These calculated values have been blurred a little, so none is exact.

The predicted migration barrier in the (0 0 1) plane for Clᵢ migration in anatase TiO₂ (singly positive), using approximate r²SCAN, is about 1.42 eV.
For the migration barrier height along [0 1 0] for Ptᵢ migration in β-Ga₂O₃ (net charge 0), the approximate r²SCAN value is 0.65 eV.
With approximate r²SCAN, the three-dimensional migration energy for Agᵢ migration in zincblende BN (singly positive) is about 1.60 eV.
The short answer is that the approximate r²SCAN migration barrier in the (0 0 1) plane for Clᵢ migration in 4H-SiC (singly negative) is about 1.26 eV.
The approximate r²SCAN value of the migration barrier in the (0 0 1) plane for Ptᵢ migration in wurtzite GaN (net charge 0) is about 1.57 eV.
In the case of Gaᵢ migration in zincblende ZnS (singly positive), the three-dimensional migration energy from approximate HSE is 0.27 eV.
The approximate r²SCAN three-dimensional migration energy for the Li–vacancy pair moving on the Zn sublattice in zincblende ZnSe (triply negative) (remark: The guest and the vacancy have formal charges of one sign, so they may repel, and be kept together only by the definition) is 1.03 eV.
Approximate r²SCAN three-dimensional migration energy for Bᵢ migration in zincblende GaSb (singly positive): about 0.53 eV.
The predicted three-dimensional migration energy for Snᵢ migration in rhombohedral LiTaO₃ (doubly positive), using approximate r²SCAN, is 3.88 eV.
For Caᵢ migration in zincblende ZnS (doubly positive), we find the approximate HSE three-dimensional migration energy to be about 0.4 eV.
If approximate HSE is used for Inᵢ migration in fluorite-type CaF₂ (triply positive) (remark: r2SCAN's barrier changed by -0.52 eV from the smaller supercell to the larger, so it may not be converged in the cell's size; In r2SCAN a form with the displaced host atom further from the guest, or the host further rearranged, lies up to 0.4 eV below the lowest compact form; The lowest form's or the saddle's largest moves, in the smaller cell and then in HSE06, add up to over 0.8 Å, so HSE06's value is less sure), the resulting three-dimensional migration energy is 1.91 eV.
For B migration by the interstitial mechanism in CdTe (F-43m, zinc-blende, charge +1), the three-dimensional migration energy at the approximate HSE level of theory is 0.76 eV.
Our approximate HSE estimate of the migration barrier height along [0 0 1] for Pdᵢ migration in α-quartz GeO₂ (doubly positive) is 0.2 eV.
Density functional theory with approximate HSE puts the migration barrier height along [0 0 1] for Mgᵢ migration in polar orthorhombic HfO₂ (doubly positive) at 2.75 eV.
Result for Mg migration by the interstitial mechanism in WS2 (P63/mmc, bulk 2H, charge +2), approximate r²SCAN level, migration barrier in the (0 0 1) plane: about 0.89 eV.
The table lists the approximate r²SCAN migration barrier in the (0 0 1) plane for Wᵢ migration in bulk 2H-MoS₂ (net charge 0, unpaired electrons: 2) (remark: r2SCAN's barrier changed by +0.12 eV from the smaller supercell to the larger, so it may not be converged in the cell's size; In r2SCAN a form with the displaced host atom further from the guest, or the host further rearranged, lies up to 0.1 eV below the lowest compact form) as about 1.04 eV.
According to approximate r²SCAN, the migration barrier height along [0 0 1] for Pᵢ migration in α-quartz SiO₂ (singly negative) equals 0.88 eV.
